Machine-learning estimates, not calculations

According to ML-predicted HSE06, La on Hf's site next to interstitial F in monoclinic HfO2 has a binding energy at E_F = the conduction band's bottom of 0.43 eV.

According to ML-predicted HSE06, Sb replacing a Si atom next to a Cl atom at an interstitial site in 4H-SiC (P63mc) has a reaction energy gain for Sb_Si(+1) + Cl_i(-1) → Sb_Si–Cl_i(0) of 0.55 eV.

According to estimated HSE06, C on the O site beside Be replacing an Al atom in alpha-Al2O3 (R-3c) has a binding energy (positive if they attract) (between neutral defects) of 2.75 eV.